Crystal & Method & Remark & Density [g/cc] \\
\hline
a-Ga31.2B6.5Sr2.8O59.4 & ML-r2SCAN+rVV10 & a learned potential made the glass & 4.69 \\
a-InAsSe (atomic ratio In:As:Se = 17:21:62) & ML-r2SCAN+rVV10 & a learned potential made the glass & 4.90 \\
a-Al28Hf6.8Si5.2O48N12 & ML-r2SCAN+rVV10 & a learned potential made the glass & 4.47 \\
amorphous Hf91Al6Si3 oxide & ML-r2SCAN+rVV10 & a learned potential made the glass & 9.03 \\
amorphous Si90Mo10 oxide & ML-r2SCAN+rVV10 & a learned potential made the glass & 2.49 \\
amorphous Co97Zr3 oxide & ML-r2SCAN+rVV10 & a learned potential made the glass & 5.70 \\
a-ZrAlTaN (atomic ratio Zr:Al:Ta:N = 57:22:7:14) & ML-r2SCAN meta-GGA & a learned potential made the glass & 6.42 \\
amorphous Si90Ba5Ge5 oxide & ML-r2SCAN+rVV10 & a learned potential made the glass & 2.50 \\